Estimated by a model fitted to DFT

Formula	Functional	Remark	Work of separation W_sep [J/m^2]
PtSb(101̄0) on top of InGaP₂(100) [zincblende (110)]	ML-estimated r²SCAN+rVV10	this method failed a lab check: work of separation	1.42
barium oxide (110) (rock salt type)/iron(110) interface	ML-estimated r²SCAN+rVV10	this method failed a lab check: a work of adhesion's change between two substrates	1.27
hafnium diboride (0001) on top of platinum(110)	ML-estimated r²SCAN+rVV10	-	6.5
HfRu(100) on top of LaRh₂(100)	ML-estimated r²SCAN+rVV10	-	4.53
zinc selenide (111)B on top of KTbS₂(0001)	ML-estimated r²SCAN+rVV10	-	0.74
Pm-3n Nb3Au(100) on R-3c Ga2O3(01-12)	ML-estimated r²SCAN+rVV10	this method failed a lab check: work of separation	3.1
YbPd(111) on top of thorium tetrachloride (100)	ML-estimated r²SCAN+rVV10	this method failed a lab check: work of separation	0.65
germanium monosulfide (100) on top of cadmium metaarsenate (101̄1)	ML-estimated r²SCAN+rVV10	-	0.37
Nb₃Au(111) on top of tungsten disulfide (0001)	ML-estimated r²SCAN+rVV10	this method failed a lab check: work of separation	1.26
zirconium nitride (100) on top of iridium(110)	ML-estimated r²SCAN+rVV10	-	3.68
BaMg₂As₂(0001) on top of gallium phosphide (111)B	ML-estimated r²SCAN+rVV10	-	1.41
tantalum hemicarbide (011̄2) (anti-CdI2 type)/platinum(111) interface	ML-estimated r²SCAN+rVV10	this method has passed no lab check, and failed one on pairs that react	5.04
Sc₃InN(100) on top of Pd₂B(010)	ML-estimated r²SCAN+rVV10	-	3.05
bcc tungsten(100) on top of dicobalt boride (101)	ML-estimated r²SCAN+rVV10	-	5.6
thulium(0001) on top of zirconium disilicide (010)	ML-estimated r²SCAN+rVV10	-	3.74
calcium(111) on top of hexagonal silicon nitride (0001)	ML-estimated r²SCAN+rVV10	this method failed a lab check: work of separation	3.2